ML-r2SCAN+rVV10 shifted to the HSE06 gap predicts that orthorhombic Ag2KNaPbSe4 in Fddd, orthorhombic has an estimated absorption edge offset above Eg of 0.164 eV.